These calculated values have been blurred a little, so none is exact.

Evaluating the Eb (positive = bound) for Ta_Hf^{-1} + N_i^{-3} -> (Ta_Hf-N_i)^{-4} for a N interstitial defect neighboring Hf-site Ta in monoclinic HfO2 (P21/c) (remark: Ta_Hf–N_i can rearrange into a lower defect; N_i(-3) can rearrange into a lower defect; the host may rearrange around N_i(-3); N_i can rearrange into a lower defect) with approximate r2SCAN gives about -0.6 eV.
The value we adopt for the approximate r2SCAN shift of the VBO and CBO (Al0.25Ga0.75As − GaAs) of B in place of Al or Ga at the interface of Al0.25Ga0.75As on GaAs(001) (1.56×10¹⁴ per cm²) is about -0.01 eV.
For O-site N neighboring Hf-site Ga in hafnium zirconium oxide (HfZrO4) (Pc, an ordered alloy) (remark: Ga_Hf–N_O(+6) may not be converged; the host may rearrange around Ga_Hf(+1); the host may rearrange around N_O(+5); N_O(+5) may not be converged), the Eb (positive = bound) for Ga_Hf^{+1} + N_O^{+5} -> (Ga_Hf-N_O)^{+6} at the approximate r2SCAN level of theory is about 1.83 eV.
If approximate r²SCAN+rVV10 is used for Mo2GaC(0001) (P63/mmc) covered by NiSb(10-10) (P63/mmc), the resulting work per unit area to separate the interface into two free surfaces is about 2.6 J/m^2.
When Au_i migration in diamond-cubic C (singly positive) is treated with approximate HSE06, the migration barrier in all three dimensions is about 4.74 eV.
If approximate r2SCAN is used for the a-ZrO2–Fe3Cr interface (remark: a learned potential made the glass), the resulting unrelaxed Wad is about 2.3 J/m^2.
Our approximate r2SCAN estimate of the Eb (positive = bound) for As_Si^{+1} + F_i^{+1} -> (As_Si-F_i)^{+2} for a F interstitial defect neighboring a substitutional As atom in Si is -0.25 eV.
If you need the Eb (positive = bound) for Fermi level at the host's own trapped hole's level for an O vacancy neighboring Ce-site Sc in ceria (CeO2) (remark: the host may rearrange around Sc_Ce(+2)), approximate HSE06 gives 0.07 eV.
For the conduction-band offset (Al0.9375Ga0.0625N minus Al0.1875Ga0.8125N) of Ga0.8125Al0.1875N/Ga0.0625Al0.9375N, pseudomorphic on AlN(0001), approximate HSE06 + SOC yields 1.1 eV.
Approximate HSE06 puts the migration barrier in all three dimensions for S migration by the vacancy mechanism in Si3N4 (P63/m, β-phase, on N's site, paired with a vacancy of N, charge +2) at about 5.2 eV.
Within approximate r2SCAN, the migration barrier in all three dimensions for the N–vacancy pair moving on the As sublattice in aluminum arsenide (AlAs) (singly positive) comes to about 2.95 eV.
